Rough figures, taken from calculations and perturbed at random

Task: estimate the approximate HSE06 result for the Hf_Al-N_O pair in θ-Al2O3 (remark: the host may rearrange around Hf_Al–N_O(+3)).
Answer: binding energy with the Fermi level at the valence band's top -1.39 eV

Task: estimate the approximate HSE06 result for substitutional Ta on the Hf site immediately neighbouring H at an interstitial site in polar orthorhombic HfO2.
Answer: complex binding energy for total charge -2 0.18 eV

Task: estimate the approximate r2SCAN result for Pd on interstitial sites in the 0 charge state in zircon, ZrSiO4.
Answer: activation energy for migration (along [0 0 1]) 0.16 eV

Q: What does approximate HSE06 give for the Se_As-H_i pair in cubic GaAs?
A: The +2/0 charge-state transition energy above the VBM is 0.26 eV.

Task: estimate the approximate HSE06 result for the nearest-neighbour configuration of F substituting for O and a vacancy left by a missing Ge atom in α-quartz GeO2 (remark: a lower state of F_O–v_Ge(+2) may be missing; F_O–v_Ge(+1) can rearrange into a lower defect; F_O–v_Ge can rearrange into a lower defect).
Answer: ε(+2/+1) referenced to the valence band edge 1.93 eV

Task: estimate the approximate HSE06 result for the P_Si-V_Si pair in 3C-SiC (remark: P_Si–v_Si(+1) can rearrange into a lower defect; P_Si–v_Si can rearrange into a lower defect; v_Si can rearrange into a lower defect).
Answer: binding energy for P_Si(+1) + v_Si(0) → P_Si–v_Si(+1) -0.08 eV

Task: estimate the approximate HSE06 result for F on O's site next to Ti on Zr's site in monoclinic ZrO2.
Answer: binding energy (positive if they attract) (F_O(0) + Ti_Zr(-1) → F_O–Ti_Zr(-1)) 1.03 eV

Q: What does approximate HSE06 give for a complex of an empty P lattice site and one Se atom in place of a host P atom at nearest-neighbour separation in zinc-blende InP?
A: The charge-conserving binding energy for Se_P(+1) + v_P(+1) → Se_P–v_P(+2) is 0.34 eV.

Q: What does approximate HSE06 give for the 1NN complex of a vacancy left by a missing C atom with a vacant C site in diamond?
A: The energy lowering upon pairing, v_C(+1) + v_C(+1) → v_C–v_C(+2) is 3.61 eV.

Q: What does approximate HSE06 give for the nearest-neighbour configuration of one Hf atom in place of a host Si atom and one B atom in place of a host Si atom in β-Si3N4 (remark: some electrons of B_Si–Hf_Si(-3) may be the host's own; some electrons of Hf_Si(-2) may be the host's own)?
A: The binding energy (Fermi level at the conduction band's bottom) is -0.42 eV.

Q: What does approximate HSE06 give for Na at a site normally held by Cd next to one P atom in place of a host Te atom in cubic CdTe (remark: the host may rearrange around Na_Cd–P_Te(0); a lower state of Na_Cd–P_Te(0) may be missing; the host may rearrange around P_Te(+1))?
A: The binding energy (positive if they attract) (Na_Cd(-1) + P_Te(+1) → Na_Cd–P_Te(0)) is 0.57 eV.

Q: What does approximate HSE06 give for the nearest-neighbour pair of a single Ga vacancy and O at a site normally held by N in wurtzite GaN (P63mc)?
A: The binding energy of the neutral pair is 3.78 eV.